Approximate values from a learned model (not calculations).

Calculations on monolayer ZrNCl on PdBi2 with ML-r²SCAN+rVV10 with HSE06 band edges (remark: this method failed a lab check) yield an electron barrier of 0.1 eV.

With an ML model of a dielectric-dependent hybrid + SOC, we obtain for the junction between β-AlGa0.75In0.25O3 and β-Al0.75In0.5Ga0.75O3 on β-Al0.75Ga1.25O3(010) (remark: this method failed a lab check) a hole barrier from the first layer into the second of -0.2 eV.